Values estimated by a neural network for real and hypothetical materials (not first-principles results).

According to ML-DFT (r2SCAN), Ru1 Y4 Zn1 (space group C2/c) has a shear modulus of elasticity of 20.0 GPa.
At the ML-r²SCAN+rVV10 level, W2P4TeSe3 (space group Pna21) shows a shear modulus of elasticity of 26.2 GPa.
According to ML-r²SCAN with hybrid band edges, an amorphous La0.8Si0.2O1.6/1L WS2 stack (remark: a learned potential made the glass; this method failed a lab check) has an electron tunneling barrier of 3.45 eV.
According to ML-hybrid DFT (HSE06), LiNiAsO4 (space group I-4) has an estimated bandgap of 4.80 eV.
At the ML model of the study of adsorption in HSE06+D4 (starting from r²SCAN's structures) level, an Ag1 Hg1 O1(001) slab (space group C2/m) shows a HSE06-D4 adsorption energy of CO of -0.36 eV.
At the ML-r²SCAN+rVV10 level, Ge1 Mg1 P1 Sb1 (space group I2_12_12_1) shows an incompressibility of 55 GPa.
At the ML-DFT (r2SCAN) level, a neutral Cu vacancy in Pr2CuAu (space group P4/mmm) (Cu-rich) shows a ΔE_f of 0.51 eV.
According to ML-hybrid DFT (HSE06), Ba2 Ge1 Sn1 Zn2 (space group P-6m2) has an estimated bandgap of 0.00 eV.
According to ML-DFT (r2SCAN), As1 Te5 Ti4 (space group C2/m) has a formation energy per atom of -0.86 eV per atom.
According to ML-DFT (r2SCAN), Na3Nb8Ag21Te16Se16 (space group P-1) has a static dielectric constant κ of 8.3.
At the ML-hybrid DFT (HSE06) level, a hydrogen interstitial (H(i)) in Ca3 O6 W1 (space group R-3) (remark: further charges may be stable) shows a charge-state transition level (0/−) referenced to the VBM of 4.37 eV.
At the ML-r²SCAN+rVV10 level, Li2 Mg2 Na1 Rb1 S8 Si2 (space group P-4) (temperature: 300) shows a direction-averaged phonon thermal conductivity of the isotopically pure crystal at room temperature from the Boltzmann transport equation with r2SCAN of 1.20 W/m·K.